Rough figures, taken from calculations and perturbed at random

According to approximate HSE06, a C–Na defect pair (C_O–Naᵢ) in α-quartz silica (remark: C_O–Na_i(+2) may not be converged) has an association energy (> 0 is attractive) for C_O⁺¹ + Naᵢ⁺¹ -> (C_O-Naᵢ)⁺² of -0.36 eV. According to approximate HSE06, a Zn–Ga defect pair (Zn_Ga–Gaᵢ) in β-gallium(III) oxide in C2/m (remark: at or just beyond a band edge in HSE06) has a (0/+2) transition level above the valence band of 4.3 eV. According to approximate HSE06, a Mg–N defect pair (Mg_Sc–N_O) in C-type scandia (remark: Mg_Sc–N_O(+4) can rearrange into a lower defect; the host may rearrange around Mg_Sc–N_O(+4)) has a (+3/+4) transition level above the valence band of 0.49 eV. According to approximate HSE06, a H–O defect pair (Hᵢ–Oᵢ) in hafnia (HfO₂) in Pca2₁ has a (+1/+2) double donor level above the valence band of 1.28 eV. According to approximate HSE06, a Si–Si defect pair (Si_N–Si_N) in beta-silicon nitride has an association energy (> 0 is attractive) for neutral pair from neutral constituents of 4.6 eV. According to approximate HSE06, a Li-on-Mg substitution in magnesium oxide (MgO) in Fm3̄m has a (0/+1) donor level above the valence band of -0.23 eV. According to approximate HSE06, a Ga–F defect pair (Ga_In–Fᵢ) in bixbyite indium(III) oxide in Ia3̄ (remark: Ga_In–F_i(+2) can rearrange into a lower defect; Ga_In–F_i(+1) can rearrange into a lower defect; Ga_In–F_i(+1) is lower with its parts further apart; Ga_In–F_i can rearrange into a lower defect) has a (+1/+2) double donor level below the conduction band of 2.62 eV. According to approximate HSE06, a N–vacancy defect pair (N_O–Va_O) in hexagonal lanthana in P3̄m1 (remark: N_O–v_O(+6) has rearranged away from the named sites; N_O–v_O(+6) may not be converged; a level of N_O–v_O may be missing) has a (+4/+6) transition level below the conduction band of 4.27 eV. At the approximate HSE06 level, a Mg–Sc defect pair (Mg_Si–Sc_Si) in 4H-silicon carbide in P6₃mc shows an association energy (> 0 is attractive) for n-type limit, EF = Ec of -0.94 eV. According to approximate HSE06, C on Ge's site next to interstitial F in diamond-cubic Ge in Fd-3m has an association energy (> 0 is attractive) for p-type limit, EF = Ev of 0.48 eV. According to approximate HSE06, B on Ge's site next to a vacancy of Si in zinc-blende SiGe in F-43m (an ordered alloy) has a (−2/−1) double acceptor level above the valence band of 1.21 eV. According to approximate r2SCAN, Sn migration by the interstitial mechanism in MoS2 in P63/mmc (bulk 2H, charge +2) (remark: r2SCAN's barrier changed by -0.30 eV from the smaller supercell to the larger, so it may not be converged in the cell's size) has a barrier to migration along the (0 0 1) plane of 1.68 eV.